Surrogate-model predictions

Crystal & Case & Method & Rate-limiting migration barrier [eV] \\
\hline
Sc2O3 & diffusing As interstitials, q = -1, bixbyite & ML-r2SCAN & 1.21 \\